Predictions of a model fitted to DFT for possibly hypothetical materials (not first-principles results):

Compound & Symmetry & Case & Functional & Remark & Result \\
\hline
BaLi$_{4}$NbBO$_{6}$ & I222, no. 23 & - & ML-r2SCANh & without LO-TO splitting & highest-frequency Γ mode without LO–TO splitting 1082 cm-1 \\
FrAs2 & C2/m & (10-1) surface, from the bulk band edges & ML-r2SCAN+rVV10 & - & valence band maximum below the vacuum level 3.05 eV \\
Sr$_{2}$Co$_{3}$O$_{8}$ & P$\bar{1}$, no. 2 & (01$\bar{1}$) surface, from the bulk band edges & ML-r2SCAN+U & - & valence band maximum below the vacuum level 5.21 eV \\
non-crystalline silicon calcium zirconium hafnium oxynitride (Ca/(Si+Ca+Zr+Hf) = 0.12, Zr/(Si+Ca+Zr+Hf) = 0.09, Hf/(Si+Ca+Zr+Hf) = 0.05, N/(N+O) = 0.15) & - & - & ML-r2SCAN & a learned potential made the glass & static k value 7.25 \\
Sr$_{2}$SnS$_{4}$ & P2$_{1}$/c, no. 14 & - & ML-r2SCAN+rVV10 & - & hole effective mass m$_{h}$* 1.95 m₀ \\
amorphous Si7Ge9Te54Se30 & - & - & ML-HSE06 & a learned potential made the glass & estimated bandgap without tail states 1.57 eV \\
CuIn$_{2}$ & I4/mcm, no. 140 & (110) surface & ML-r2SCAN & - & fluorine adsorption energy calculated with the r²SCAN functional -0.65 eV \\
Al$_{3}$Hf/ZrO$_{2}$, interfacial oxygen 7 nm⁻² & - & - & ML-r2SCAN & a learned potential made the glass; this method failed a lab check & effective work function (EWF) 3.56 eV \\
Ta$_{3}$Ti$_{4}$Al$_{4}$Ag & I$\bar{4}$m2, no. 119 & - & ML-r2SCAN & - & estimated VBM–CBM gap 0.00 eV \\
LaSiIn$_{2}$ & Cmcm, no. 63 & - & ML-r2SCAN & - & estimated VBM–CBM gap 0.00 eV \\
non-crystalline Ge$_{0.63}$Sn$_{0.24}$Si$_{0.13}$O$_{2}$ & - & - & ML-r2SCAN & a learned potential made the glass & static k value 7.34 \\
NaAg3Ti2S6 & P1 & - & ML-HSE06 & - & estimated VBM–CBM gap 1.44 eV \\
Cu(110)/1L MoS$_{2}$ junction & - & - & ML-r2SCAN+rVV10 & - & unrelaxed separation energy per unit area 1.13 J m-2 \\
Bi3Cd2Ga & R-3m & - & ML-r2SCAN & - & heat of formation 0.09 eV atom⁻¹ \\
NiO$_{2}$ & P2/m, no. 10 & - & ML-r2SCAN and HSE06 & - & electronic contribution to the dielectric constant 9.5 \\
WMoMn$_{2}$Cl$_{4}$ & P$\bar{6}$m2, no. 187 & - & ML-r2SCAN & - & heat of formation -0.76 eV atom⁻¹ \\
Y4CoSe2Te & P-31m & - & ML-r2SCAN & - & heat of formation -1.42 eV atom⁻¹ \\
ordered SrSe$_{0.2}$S$_{0.8}$ & C2/m, no. 12 & - & ML-r2SCAN and r2SCAN+rVV10 & - & electronic contribution to the dielectric constant 4.41 \\
CuCo$_{2}$RuO$_{6}$ & I4/mmm, no. 139 & - & ML-r2SCAN+U & - & estimated VBM–CBM gap 0.10 eV \\
P impurity in Cu at T = 650 K & - & - & ML-r2SCAN & - & free energy change per solute atom on segregation from the bulk to grain boundaries -0.85 eV \\
C12H10N2S2Sn & P-1 & - & ML-HSE06 & - & estimated VBM–CBM gap 3.03 eV \\
Hf$_{5}$Se$_{4}$ & I4/m, no. 87 & neutral v$_\text{Se}$, Se-rich limit & ML-r2SCAN & - & E$_{form}$ 3.95 eV \\
Sr$_{2}$YBiO$_{6}$ & P2$_{1}$/c, no. 14 & - & ML-r2SCAN & - & bulk modulus 130 GPa \\
Sr2MgHfS5 & Cmc21 & (010) surface, from the bulk band edges & ML-HSE06 & - & valence band maximum below the vacuum level 6.98 eV \\
Cd$_{2}$PbSiN$_{4}$ & Pmn2$_{1}$, no. 31 & - & ML-r2SCAN & - & bulk modulus 142 GPa \\
TiTe & P$\bar{3}$m1, no. 164 & (0001) surface & ML-r2SCAN & - & E$_{vac}$ − E$_{F}$ 4.71 eV \\
Zr$_{8}$C$_{2}$N$_{3}$ & Pc, no. 7 & (010) surface & an ML model of the study of adsorption in HSE06+D4 (starting from r2SCAN's structures) & - & CO adsorption energy (HSE06+D4) -3.38 eV \\
Ir$_{2}$B & Fdd2, no. 43 & (100) surface & ML-r2SCAN+rVV10 & - & E$_{vac}$ − E$_{F}$ 5.48 eV \\
Ag$_{2}$Fe$_{2}$ZrO$_{5}$ & P$\bar{1}$, no. 2 & - & ML-r2SCAN+U & - & heat of formation -1.80 eV atom⁻¹ \\
Be$_{4}$TeO$_{7}$ & F$\bar{4}$3m, no. 216 & (110) surface, from the bulk band edges & ML-r2SCAN & - & valence band maximum below the vacuum level 8.68 eV \\
Ta$_{3}$Ti$_{3}$MnNbSe$_{12}$ & P$\bar{4}$m2, no. 115 & - & ML-r2SCAN+rVV10 & - & bulk modulus 63 GPa \\
ZrSi$_{3}$/HfSiO$_{4}$, interfacial oxygen 7 nm⁻² & - & - & ML-r2SCAN & a learned potential made the glass; this method failed a lab check & effective work function (EWF) 4.14 eV \\